* Cu8B2O5(PO4)4 [C2, monoclinic]: ML-r²SCAN+U electron effective mass along [001] 10 m₀